Surrogate-model predictions

3C-SiC, Mo on Si's site next to interstitial Be | surrogate HSE06 | defect-pair binding energy for Mo_Si(+1) + Be_i(+2) → Mo_Si–Be_i(+3) -0.55 eV
wurtzite AlN, extra K atom between lattice sites and Ga at a site normally held by Al on neighbouring sites | ML-estimated HSE06 | binding energy (positive if they attract) (Ga_Al(0) + K_i(+1) → Ga_Al–K_i(+1)) 0.1 eV
monoclinic HfO2, nearest-neighbor pair of interstitial N and Sc on the Hf site | estimated HSE06 | pair binding energy at total charge 0 0.62 eV
HfZrO4 (Pc), N substituting for O directly beside Y occupying one Zr site, an ordered alloy | ML-HSE06 | pair binding energy (N_O(+4) + Y_Zr(-1) → N_O–Y_Zr(+3)) 0.79 eV
wurtzite GaN, nearest-neighbor pair of Lu at a Ga site and Ca on the Ga site | ML-HSE06 | binding energy (positive if they attract) (Ca_Ga(-1) + Lu_Ga(0) → Ca_Ga–Lu_Ga(-1)) -0.05 eV